Surrogate-model predictions

Formula; Space group; System; Theory; Remark; Result
diamond cubic silicon; -; complex formed by a F interstitial defect and a substitutional Se dopant; ML-hybrid DFT (HSE06); shallow levels aren't counted; (0/+) defect level above the top of the valence band 1.11 eV
beta-gallium oxide; C2/m; complex formed by a Zn-on-Ga substitution and a Mo-on-Ga substitution; estimated hybrid DFT (HSE06); shallow levels aren't counted; (0/+) defect level above the top of the valence band 2.48 eV
c-indium oxide; -; complex formed by a Fe-on-In substitution and a B-on-In substitution; surrogate hybrid DFT (HSE06); shallow levels aren't counted; (-/0) defect level above the top of the valence band 2.47 eV
zinc-blende silicon carbide; -; complex formed by a vanadium interstitial defect and an As-on-C substitution; ML-predicted hybrid DFT (HSE06); shallow levels aren't counted; (2+/3+) defect level above the top of the valence band 0.76 eV
monoclinic hafnium oxide; P2_1/c; complex formed by a C interstitial defect and a Si-on-Hf substitution; ML-hybrid DFT (HSE06); shallow levels aren't counted; (2+/4+) defect level above the top of the valence band 2.6 eV
2H-aluminum nitride; -; complex formed by a K interstitial defect and a Zr-on-Al substitution; estimated hybrid DFT (HSE06); shallow levels aren't counted; (-/0) defect level above the top of the valence band 5.42 eV
hexagonal lanthanum oxide; -; complex formed by a vanadium interstitial defect and a Ge-on-La substitution; ML-hybrid DFT (HSE06); shallow levels aren't counted; (-/0) defect level above the top of the valence band 4.05 eV
beta-silicon nitride; -; complex formed by a Ca-on-Si substitution and a C-on-N substitution; surrogate hybrid DFT (HSE06); shallow levels aren't counted; (2-/-) defect level above the top of the valence band 3.09 eV
InGaZnO4; P2/m; Cd on In's site next to Ge on Zn's site, an ordered alloy; ML-estimated hybrid DFT (HSE06); shallow levels aren't counted; (+/2+) defect level above the top of the valence band 0.02 eV
α-quartz silica; -; complex formed by a H interstitial defect and a Cr interstitial defect; ML-estimated hybrid DFT (HSE06); shallow levels aren't counted; (+/2+) defect level above the top of the valence band 2.13 eV
wurtzite zinc oxide; -; complex formed by a vanadium interstitial defect and a Sn-on-Zn substitution; ML-hybrid DFT (HSE06); shallow levels aren't counted; (+/2+) defect level above the top of the valence band 1.86 eV
cubic yttrium oxide; -; complex formed by a La-on-Y substitution and a F-on-O substitution; estimated hybrid DFT (HSE06); shallow levels aren't counted; (-/0) defect level above the top of the valence band 5.08 eV
C; Fd-3m; Be on C's site next to interstitial Mn; estimated hybrid DFT (HSE06); shallow levels aren't counted; (-/0) defect level above the top of the valence band 3.23 eV
rhombohedral lanthanum aluminate; R-3c; complex formed by a Ti-on-Al substitution and a Ca-on-Al substitution; surrogate hybrid DFT (HSE06); shallow levels aren't counted; (+/2+) defect level above the top of the valence band 0.38 eV
α-Al2O3; R-3c; Li on Al's site next to Re on Al's site; ML-estimated hybrid DFT (HSE06); shallow levels aren't counted; (+/2+) defect level above the top of the valence band 1.58 eV
HfSiO4; I41/amd; Fe on Si's site next to Sc on Hf's site; estimated hybrid DFT (HSE06); shallow levels aren't counted; (0/+) defect level above the top of the valence band 0.89 eV